# Surrogate-model predictions for real and hypothetical materials (not simulated directly)

ML-r²SCAN run on monoclinic Bi3Y15Ba3Te4S12 (Pm, No. 6) finished: ΘD = 289 K
ML-r²SCAN run on hexagonal BaRh2Te4S12 (P63mc, No. 186) finished: ΘD = 219 K
ML-r²SCAN run on orthorhombic FeNi4Ge2Pd (Pca21, No. 29) finished: ΘD = 363 K
ML-r²SCAN run on BaAgO2 (C2/m) finished: ΘD = 248 K
ML-r2SCAN+rVV10 run on orthorhombic Zn2SrBaS4 (Imma, No. 74) finished: ΘD = 291 K
ML-r²SCAN run on trigonal RhCu4Fe2Al (P312, No. 149) finished: ΘD = 374 K
ML-r2SCAN+rVV10 run on monoclinic ZnBa2AsN (P21/m, No. 11) finished: ΘD = 245 K
ML-r²SCAN run on Sc3Ti3Ge2Sb (R-3) finished: ΘD = 423 K
ML-r²SCAN run on orthorhombic Rh2Ca2SbB (Pmc21, No. 26) finished: ΘD = 301 K
ML-r²SCAN run on Y2CuSn2 (C2/m) finished: ΘD = 294 K
ML-r2SCAN+rVV10 run on tetragonal W4Te5 (P4/n, No. 85) finished: ΘD = 166 K
ML-r²SCAN run on orthorhombic Mo2Cr3ZnV4 (Immm, No. 71) finished: ΘD = 428 K
ML-r²SCAN run on V3Mn5 (P63/mmc) finished: ΘD = 497 K
ML-r²SCAN run on monoclinic Bi2ZnF8 (C2/m, No. 12) finished: ΘD = 267 K
ML-r²SCAN run on Ti7Au (Immm) finished: ΘD = 363 K
ML-r2SCAN+rVV10 run on orthorhombic Ac2O6S (P21212, No. 18) finished: ΘD = 295 K
ML-r2SCAN+rVV10 run on triclinic NaPS4 (P-1, No. 2) finished: ΘD = 218 K
ML-r2SCAN+rVV10 run on triclinic CaN4H10S2O8 (P-1, No. 2) finished: ΘD = 446 K
ML-r²SCAN run on monoclinic In3Ta4Ti2C3 (C2/c, No. 15) finished: ΘD = 416 K
ML-r²SCAN run on tetragonal Ca2SrLa3 (P4/mmm, No. 123) finished: ΘD = 168 K
ML-r²SCAN run on Mg4Sn5 (I4/mmm) finished: ΘD = 152 K
ML-r²SCAN run on orthorhombic Cr3Ga2Zn3 (Immm, No. 71) finished: ΘD = 363 K
ML-r²SCAN run on orthorhombic Pd2FeNa8 (Immm, No. 71) finished: ΘD = 197 K
ML-r²SCAN run on monoclinic Co3Se2S2 (C2/m, No. 12) finished: ΘD = 398 K
ML-r²SCAN run on monoclinic ScCu2TeS2 (Cc, No. 9) finished: ΘD = 245 K
ML-r²SCAN run on orthorhombic Ir6CuTi5 (Immm, No. 71) finished: ΘD = 362 K
ML-r²SCAN run on hexagonal MoHf6Sb2 (P-62m, No. 189) finished: ΘD = 258 K
ML-r²SCAN run on hexagonal Pd2GaInHf4 (P-6m2, No. 187) finished: ΘD = 249 K
ML-r2SCAN+rVV10 run on orthorhombic Tb2Se3 (terbium sesquiselenide) (Fddd, No. 70) finished: ΘD = 228 K
ML-r²SCAN run on tetragonal Al2Ti9Sb (P4/mmm, No. 123) finished: ΘD = 449 K
ML-r²SCAN run on hexagonal TlCdCe (P63/mmc, No. 194) finished: ΘD = 210 K
ML-r²SCAN run on HfZrRhZn (P4mm) finished: ΘD = 260 K